Surrogate-model predictions.

ML-DFT (r2SCAN) run on (001)-oriented FrIrF6 surface (#12) finished: ionization potential = 6.69 eV
ML-r2SCAN+U run on NaReO4 (sodium perrhenate) (#2), (-112) slab finished: ionization potential = 8.02 eV
ML-r2SCAN+rVV10 run on InAsO4 (indium arsenate) (#62), (110) slab finished: ionization potential = 7.97 eV
ML-r2SCAN+rVV10 run on (112)-oriented BaZn8As2P4 surface (#71) finished: ionization potential = 4.29 eV
ML-DFT (r2SCAN) run on (11-20)-oriented Zn2Ti3O8 surface (#186) finished: ionization potential = 7.30 eV
ML-DFT (r2SCAN) run on (110)-oriented Na2SnBiBO6 surface (#22) finished: ionization potential = 5.38 eV
ML-r2SCAN+rVV10 run on (100)-oriented Tl2BiPuS4 surface (#10) finished: ionization potential = 3.76 eV
ML-r2SCAN+rVV10 run on (31-2)-oriented C10H24N2O4 surface (#12) finished: ionization potential = 5.53 eV
ML-r2SCAN+rVV10 run on AlSb(BO3)2 (R-3), (10-14) surface finished: ionization potential = 6.51 eV
ML-DFT (r2SCAN) run on (021)-oriented Sr2Mg(SO4)F4 surface (#51) finished: ionization potential = 6.69 eV
ML-r2SCAN+rVV10 run on (010)-oriented InS2 surface (#2) finished: ionization potential = 5.80 eV
ML-DFT (r2SCAN) run on (011)-oriented CuZn2AlS4 surface (#7) finished: ionization potential = 5.55 eV
ML-DFT (r2SCAN) run on HoAlO3 (holmium aluminate) (#185), (21-30) slab (remark: 4f levels left out) finished: ionization potential = 5.77 eV
ML-DFT (r2SCAN) run on Cs2AgSbBr6 (cesium silver antimony bromide) (#225), (111) slab finished: ionization potential = 5.35 eV
ML-DFT (r2SCAN) run on (001)-oriented ZnInAlS4 surface (#10) finished: ionization potential = 6.71 eV
ML-r2SCAN+rVV10 run on (001)-oriented Mg3Hg2Se5 surface (#5) finished: ionization potential = 6.20 eV
ML-DFT (r2SCAN) run on (001)-oriented LiSr2ScSi2 surface (#115) finished: ionization potential = 2.23 eV
ML-DFT (r2SCAN) run on In2O3 (R-3c), (01-12) surface finished: ionization potential = 6.16 eV
ML-r2SCAN+rVV10 run on (100)-oriented Bi8Te8Se3S surface (#59) finished: ionization potential = 5.10 eV
ML-DFT (r2SCAN) run on (221)-oriented Ba3PtZrS6 surface (#9) finished: ionization potential = 4.21 eV
ML-DFT (r2SCAN) run on (001)-oriented C8H16N6NiO4 surface (#14) finished: ionization potential = 4.87 eV
ML-DFT (r2SCAN) run on (101)-oriented LiAlB14 surface (#74) finished: ionization potential = 4.42 eV
ML-r2SCAN+rVV10 run on (111)-oriented Cs2KInF6 surface (#225) finished: ionization potential = 6.04 eV
ML-DFT-PBEsol run on VSbO4 (vanadium antimonate) (#141), (001) slab finished: ionization potential = 6.12 eV